Predictions of a model fitted to DFT for possibly hypothetical materials.

an ML model of a dielectric-dependent hybrid + spin-orbit coupling run on KTaO3/BiGa0.25Sc0.75O3 heterojunction, (001) orientation, at the in-plane lattice constant of La0.5Y0.5Sc0.5Lu0.5O3 (remark: this method failed a lab check) finished: electron barrier from the first layer into the second = 0.50 eV
an ML model of a dielectric-dependent hybrid + spin-orbit coupling run on β-Ga2O3/β-AlGaO3 heterojunction, (010) orientation, at the in-plane lattice constant of β-In0.25Ga1.75O3 (remark: this method failed a lab check) finished: electron barrier from the first layer into the second = 1.02 eV